Machine-learning estimates, not calculations

cubic sodium fluoride (100) on an orthorhombic calcium titanate (001) substrate was studied in ML-r2SCAN+rVV10, where its work per unit area to separate the interface into two free surfaces equals 0.46 J m-2.
face-centered cubic aluminum(100) on a tetragonal magnesium silicon arsenide (110) substrate was studied in ML-r2SCAN+rVV10 (remark: this method failed a lab check: work of separation), where its work per unit area to separate the interface into two free surfaces equals 1.08 J m-2.